Estimates for ideal, clean interfaces

formula & method & work per unit area to separate the interface into two free surfaces [J m-2] \\
\hline
Immm V$_3$B$_4$(001) on top of Cmc2$_1$ WP$_2$(111) & estimated r²SCAN+rVV10 & 4.3 \\
Pm$\bar{3}$m BaSnO$_3$(100) on top of Cmce LaOS(111) & estimated r²SCAN+rVV10 & 1.7 \\
Pnma LaYO$_3$(001) on top of P4/nmm SrHCl(001) & estimated r²SCAN+rVV10 & 0.4 \\
Pm$\bar{3}$m ScAl$_3$(111) on top of P$\bar{6}$m2 WN(10$\bar{1}$0) & estimated r²SCAN+rVV10 & 2.1 \\
Fm$\bar{3}$m YH$_2$(110) on top of Pnma PtSi(101) & estimated r²SCAN+rVV10 & 2.2 \\
Fm$\bar{3}$m LaMg$_3$(111) on top of Pmn2$_1$ WTe$_2$(001) & estimated r²SCAN+rVV10 & 1.2 \\
P4$_1$32 Nb$_3$Al$_2$C(110) on top of Fm$\bar{3}$m AcH$_2$(110) & estimated r²SCAN+rVV10 & 1.9 \\
P6$_3$/mmc Cd(10$\bar{1}$0) on top of P6$_3$/mmc Ho(0001) & estimated r²SCAN+rVV10 & 2.1 \\